At the ML-r2SCAN level, monoclinic Zr-Cr-Co-Ni compound Zr6Cr7Co5Ni3 [C2/m, no. 12] shows an unscreened plasma frequency ωp from the r²SCAN functional of 1.74 eV.
At the ML-r2SCAN level, crystalline NbRu on top of amorphous Al2O3, interfacial oxygen 2 nm⁻² (remark: a learned potential made the glass) shows an unrelaxed W_sep of 2.72 J/m².
At the ML-HSE06 level, tetragonal AgCuPO4 [I-4, no. 82] shows an estimated bandgap of 2.66 eV.
According to ML-r2SCAN+rVV10, triclinic Ge14H14O5 [P-1, no. 2] has a hole effective mass mp* of 1.81 m_0.
At the ML-HSE06 level, magnesium substituting for selenium in monoclinic Cu2InGaTe2Se2 [C2, no. 5] (remark: further charges may be stable) shows an E(0/−) - E_VBM of 0.79 eV.
According to ML-r2SCAN, monoclinic BrLiS2 [P21/c, no. 14] (remark: without LO-TO splitting) has an ω_max(Γ) of 483 cm^-1.
At the ML-r2SCAN+rVV10 level, orthorhombic La-Zn-Co-Ir compound La7Zn2CoIr [Fmm2, no. 42] shows a K0 of 41.8 GPa.
According to ML-DD-RSH-CAM, interstitial oxygen in monoclinic K2SrP2O7 [P21/c, no. 14] (remark: further charges may be stable) has an E(+/0) - E_VBM of 3.03 eV.
According to ML-r2SCAN with HSE06 band edges, a cadmium-on-silver antisite in tetragonal silver cadmium aluminum selenide (AgCd2AlSe4) [I-42m, no. 121] (at the allowed chemical potentials that minimize its formation energy) (remark: further charges may be stable) has an E_form (EF at midgap) of -0.03 eV.
According to an ML model of the study of adsorption in HSE06 (starting from r2SCAN's structures), the (111) surface of Ba5Sr6B3Ir2Ru [P1] has a NH3 adsorption energy (HSE06) of -0.68 eV.
At the ML-r2SCAN+rVV10 with HSE06 band edges level, Re(0001) in contact with YAlO3(100) shows a barrier height ΦBn of 3.21 eV.
At the ML-r2SCAN level, a neutral vacancy on the cobalt sublattice in rhombohedral Sc-Co-Sn compound Sc3Co8Sn [R3m, no. 160] (under cobalt-rich conditions) shows a formation energy E_f of 1.07 eV.
At the ML-HSE06 level, yttrium substituting for gold in α-(O2)AuF6 (remark: further charges may be stable) shows an E(+/0) - E_VBM of 0.50 eV.
According to ML-r2SCAN+U+rVV10, monoclinic Cs2SnAsO4 [P21, no. 4] has a K0 of 22.5 GPa.
At the ML-r2SCAN+rVV10 level, GaP(110) [F-43m] on a Ca2PdO4(010) [Pbam] substrate (remark: this method failed a lab check) shows a work of separation (WoS) of 2.01 J/m².
According to an ML model of a dielectric-dependent hybrid with spin–orbit coupling, CaZr0.5Ge0.5O3/AgNbO3 on AgSbO3(001) (remark: this method failed a lab check) has a band offset CBM(second layer) − CBM(first layer) of -3.05 eV.
According to ML-r2SCAN+rVV10, Na2O(111) [Fm-3m] on a TiAl3(112) [I4/mmm] substrate, coincidence cell 2 (remark: this method failed a lab check) has a work of separation (WoS) of 0.54 J/m².
At the ML-HSE06 level, lithium substituting for calcium in orthorhombic calcium orthogermanate [Pnma, no. 62] (remark: further charges may be stable) shows an E(0/−) - E_VBM of 1.09 eV.
At the ML-r2SCAN level, CaMg2As2 [P-3m1] shows a static dielectric constant ε0 of 14.0.
According to ML-r2SCAN, glassy Zn41.8Sr8.2B4.9O20.3N24.8 (remark: a learned potential made the glass) has an εs of 13.5.
At the ML-r2SCAN level, a (110) slab of monoclinic silver gold aluminum fluoride (Ag2AuAlF6) [C2/m, no. 12] shows a specific surface energy of 0.40 J/m².
According to ML-PBEsol, orthorhombic Y-Ir-Tl compound Y11Ir4Tl9 [Cmmm, no. 65] has a K0 of 77 GPa.
According to ML-r2SCAN, a neutral vacancy on the silver sublattice in orthorhombic Sr-Pd-Ag compound SrPdAg [Imma, no. 74] (under silver-rich conditions) has a formation energy E_f of 0.99 eV.
According to an ML model of a dielectric-dependent hybrid with spin–orbit coupling, the SrHfO3/Ba0.5Sr0.5Sn0.75Ge0.25O3 interface (substrate: Sr0.5Pb0.5HfO3(001)) (remark: this method failed a lab check) has a band offset VBM(first layer) − VBM(second layer) of -0.15 eV.